Rough figures, taken from calculations and perturbed at random.

The short answer is that the approximate r2SCAN+rVV10 with HSE06 band edges valence-band edge of ZnWO4 above that of La2O3 for the monoclinic zinc tungstate (010)/trigonal lanthanum oxide (0001) interface is -1.0 eV.
Our approximate r2SCAN+rVV10 with HSE06 band edges estimate of the valence-band edge of SrS2 above that of Cd2GeAs4 for I4/mcm SrS2(100) on Pnma Cd2GeAs4(100) is about -0.82 eV.
We consider Pm-3m RbMnF3(100) on Fm-3m GeTe(100), for which the approximate r2SCAN+rVV10 with HSE06 band edges valence-band edge of RbMnF3 above that of GeTe is about -1.4 eV.
Result for P-3m1 Ho2O2Se(0001) on Pm-3m KHgF3(100) (remark: 4f levels left out), approximate r2SCAN+rVV10 with HSE06 band edges level, valence-band edge of Ho2O2Se above that of KHgF3: 1.8 eV.
Q: What is the approximate r2SCAN+rVV10 with HSE06 band edges valence-band edge of Ta2O5 above that of SrMg2Bi2 for the monoclinic tantalum pentoxide (100)/trigonal SrMg2Bi2 (0001) interface? A: -5.3 eV.
Estimated valence-band edge of InS above that of Ta3N5 for Pnnm InS(100) on Cmcm Ta3N5(001) (approximate r2SCAN+rVV10 with HSE06 band edges): -1.98 eV.
